# Values estimated by a neural network for possibly hypothetical materials

amorphous Si54Pb39B7 oxide / ML-r2SCAN meta-GGA (remark: a learned potential made the glass) / static dielectric constant: 9.8
amorphous Si₀.₈₁Ca₀.₁₉O₁.₈₁ / ML-r2SCAN meta-GGA (remark: a learned potential made the glass) / static dielectric constant: 5.49
amorphous Si67Al23Zn10 oxide / ML-r2SCAN meta-GGA (remark: a learned potential made the glass) / static dielectric constant: 5.06
amorphous Lu₀.₇₁Ga₀.₁₉P₀.₁O₁.₆ / ML-r2SCAN meta-GGA (remark: a learned potential made the glass) / static dielectric constant: 13.4
amorphous Se₆₄Si₃₆ / ML-r2SCAN meta-GGA (remark: a learned potential made the glass) / static dielectric constant: 5.97
amorphous Si₀.₅₄Al₀.₂₂B₀.₁₂In₀.₁₂OxNy (N/(N+O) = 0.81) / ML-r2SCAN meta-GGA (remark: a learned potential made the glass) / static dielectric constant: 9.7
amorphous Zr₀.₅₂La₀.₃Ti₀.₁₈O₁.₈₅ / ML-r2SCAN meta-GGA (remark: a learned potential made the glass) / static dielectric constant: 24.4
amorphous Hf₀.₅₆Sc₀.₂₇Al₀.₁₇O₁.₇₈ / ML-r2SCAN meta-GGA (remark: a learned potential made the glass) / static dielectric constant: 17.9